Surrogate-model predictions

monoclinic HfO2, Mg on Hf's site next to interstitial Cr by estimated HSE06 -> E_B (neutral) 5.87 eV